Machine-learning estimates, not calculations

[ML-predicted r²SCAN+rVV10] Fm-3m LaMg3(100) on P21/c TaON(100) (remark: this method failed a lab check: work of separation): ideal work of separation (W_sep) = 2.3 J m⁻²
[ML-predicted r²SCAN+rVV10] magnesium oxide (100)/chromium disilicide (10-10) interface: ideal work of separation (W_sep) = 1 J m⁻²
[ML-predicted r²SCAN+rVV10] sodium bromide (100)/barium sulfide (100) interface: ideal work of separation (W_sep) = 0.3 J m⁻²
[ML-predicted r²SCAN+rVV10] strontium(111)/tungsten disilicide (101) (molybdenum disilicide type) interface (remark: this method has passed no lab check, and failed one on pairs that react): separation work = 2.2 J m⁻²
[ML-predicted r²SCAN+rVV10] aluminum(100)/IrGe(011) interface: ideal work of separation (W_sep) = 2.5 J m⁻²
[ML-predicted r²SCAN+rVV10] copper cadmium germanium selenide (001)/Mg3NF3(100) interface: ideal work of separation (W_sep) = 0.7 J m⁻²
[ML-predicted r²SCAN+rVV10] nickel monoboride (111)/NdGa2(0001) interface: ideal work of separation (W_sep) = 3.2 J m⁻²
[ML-predicted r²SCAN+rVV10] barium calcium tungstate (110)/gallium arsenide (100) interface: ideal work of separation (W_sep) = 1.5 J m⁻²
[ML-predicted r²SCAN+rVV10] Pt3Ge(101)/antimony(0001) interface: ideal work of separation (W_sep) = 1.5 J m⁻²
[ML-predicted r²SCAN+rVV10] iron platinum (100)/cubic zinc sulfide (100) interface (remark: this method failed a lab check: work of separation): ideal work of separation (W_sep) = 1.5 J m⁻²
[ML-predicted r²SCAN+rVV10] Ti3Ge(110)/Ti2GaN(0001) interface: ideal work of separation (W_sep) = 4 J m⁻²
[ML-predicted r²SCAN+rVV10] titanium monosilicide (001)/calcium sulfate (001) interface (remark: this method failed a lab check: work of separation): ideal work of separation (W_sep) = 0.5 J m⁻²
[ML-predicted r²SCAN+rVV10] Ni3Sn4(100)/Nb3Si(100) interface: ideal work of separation (W_sep) = 3.7 J m⁻²
[ML-predicted r²SCAN+rVV10] copper(II) sulfide (0001)/cobalt monogermanide (100) interface: ideal work of separation (W_sep) = 1.6 J m⁻²
[ML-predicted r²SCAN+rVV10] Cu2SnTe3(121)/copper monotelluride (001) interface: ideal work of separation (W_sep) = 0.3 J m⁻²
[ML-predicted r²SCAN+rVV10] SmRh(111)/Ti2InN(0001) interface: ideal work of separation (W_sep) = 3.9 J m⁻²